# Estimates from a network trained on simulations for known or invented materials

ML-HSE06 hybrid DFT gives amorphous Al45Ta24Mg22Si9 oxide (remark: a learned potential made the glass) a predicted gap with tail states of 5.13 eV.

ML-r2SCAN+D3 predicts that a-Se$_{96}$Ta$_4$ (remark: a learned potential made the glass) has a predicted E$_g$ excluding tail states of 1.58 eV.

ML-HSE06 hybrid DFT gives a-Te$_{63}$Ge$_{24}$Se$_{10}$Sb$_3$ (remark: a learned potential made the glass) a predicted E$_g$ excluding tail states of 1.33 eV.

ML-r2SCAN meta-GGA gives amorphous Si67Mg33 oxide (remark: a learned potential made the glass) a predicted gap with tail states of 4.37 eV.

ML-r2SCAN meta-GGA predicts that amorphous As74Mg26 oxide (remark: a learned potential made the glass) has a predicted gap with tail states of 3.26 eV.

ML-r2SCAN meta-GGA predicts that amorphous Sc$_2$O$_3$/Y$_2$O$_3$-doped SiO$_2$ (4.2 mol% Sc$_2$O$_3$ and 1.6 mol% Y$_2$O$_3$) (remark: a learned potential made the glass) has a predicted gap with tail states of 4.85 eV.

ML-HSE06 hybrid DFT predicts that a-Se$_{45}$As$_{41}$Te$_{14}$ (remark: a learned potential made the glass) has a predicted E$_g$ excluding tail states of 1.91 eV.

ML-r2SCAN+D3 gives a-Se$_{49}$Ge$_{37}$Si$_{14}$ (remark: a learned potential made the glass) a predicted E$_g$ excluding tail states of 1.53 eV.

ML-r2SCAN+D3 predicts that amorphous Ge37Sb10As26S27 (remark: a learned potential made the glass) has a predicted E$_g$ excluding tail states of 1.27 eV.

ML-r2SCAN meta-GGA predicts that a-Al$_{0.47}$Y$_{0.37}$Sc$_{0.16}$O$_{1.05}$N$_{0.3}$ (remark: a learned potential made the glass) has a predicted gap with tail states of 3.18 eV.

ML-HSE06 hybrid DFT predicts that a-Ta$_2$O$_5$-Al$_2$O$_3$-SiO$_2$ (28.2 mol% Ta$_2$O$_5$ and 24.4 mol% Al$_2$O$_3$, balance SiO$_2$) (remark: a learned potential made the glass) has a predicted gap with tail states of 4.90 eV.

ML-r2SCAN+D3 predicts that a-Se$_{65}$S$_{18}$Ga$_9$As$_8$ (remark: a learned potential made the glass) has a predicted E$_g$ excluding tail states of 1.47 eV.

ML-HSE06 hybrid DFT predicts that a-Si$_{0.43}$Sc$_{0.31}$Sr$_{0.21}$Ta$_{0.05}$O$_{1.33}$N$_{0.22}$ (remark: a learned potential made the glass) has a predicted gap with tail states of 4.54 eV.

ML-HSE06 hybrid DFT predicts that amorphous Si52Ta42Sr6 oxide (remark: a learned potential made the glass) has a predicted gap with tail states of 5.05 eV.

ML-HSE06 hybrid DFT gives amorphous Al58Ta34Si6Ti2 oxide (remark: a learned potential made the glass) a predicted gap with tail states of 4.87 eV.

ML-r2SCAN+D3 predicts that amorphous As5Te95 (remark: a learned potential made the glass) has a predicted E$_g$ excluding tail states of 0.85 eV.